These calculated values have been blurred a little, so none is exact

compound; symmetry; system; functional; remark; result
o-hafnium oxide; No. 29; Ta-Sc pair (Ta_Hf–Sc_Hf); approximate HSE06; some electrons of Sc_Hf–Ta_Hf(-4) may be the host's own; E(2−/4−) - E_VBM 5.51 eV
alpha-quartz silica; -; vacancy-Ge pair (V_O–Ge_Si); approximate HSE06; Ge_Si–v_O(+2) may not be converged; association energy ((Ge_Si–V_O)^{••} from Ge_Si^{×} + V_O^{••}, > 0 is attractive) 0.3 eV